Neural-network predictions for known or invented materials (not simulated directly)

With ML-r2SCAN with HSE06 band edges, we obtain for a TaCo₂Ga contact on 4H-SiC(0001̄) (remark: this method failed a lab check) an electron Schottky barrier of 1.29 eV.
With ML-r2SCAN+rVV10, we obtain for MnTiO4 (P2/m) a predicted bandgap of 1.23 eV.
Calculations on PrCu₂Ir₃ (#191) with ML-r2SCAN yield a K0 of 199 GPa.
With ML-r2SCAN, we obtain for amorphous Sn56Zn34Cu10 oxide (remark: a learned potential made the glass) a DC dielectric constant of 14.7.
Calculations on Ni₂Cu₃In (#191) with ML-r2SCAN yield a predicted bandgap of 0.00 eV.
With ML-r2SCAN, we obtain for the (010) surface plane of CaGe₇N₁₀ (#7) a surface energy γ of 1.58 J/m2.
With ML-r2SCAN, from the Fermi surface, we obtain for Hf₆NbIr₅ (#29) a mean intraband plasma frequency of 3.41 eV.
With an ML model of a dielectric-dependent hybrid + spin-orbit coupling, we obtain for AgNbO3/LaAl0.75Lu0.25O3 on SrSn0.25Ti0.75O3(001) (remark: this method failed a lab check) a valence band discontinuity ΔEv (positive if higher in AgNbO₃) of 0.60 eV.
With ML-r2SCAN with HSE06 band edges, we obtain for TiNi2Ga on diamond(111) (remark: this method failed a lab check) an electron Schottky barrier of 4.07 eV.
Calculations on a Mo(110) coating on InTaO₄(010) (wolframite type) with ML-r2SCAN+rVV10 (remark: this method failed a lab check) yield an ideal work of separation of 2.22 J/m2.
With ML-r2SCAN, we obtain for the (111) surface of Mg3Zn7F20 (Cmmm) a surface energy γ of 0.69 J/m2.
Calculations on the Ba₀.₅Sr₀.₅ZrO₃/PbHf₀.₇₅Ti₀.₂₅O₃ heterojunction (substrate: Ba₀.₅Pb₀.₅SnO₃(001)) with an ML model of a dielectric-dependent hybrid + spin-orbit coupling (remark: this method failed a lab check) yield a valence band discontinuity ΔEv (positive if higher in Ba₀.₅Sr₀.₅ZrO₃) of -1.24 eV.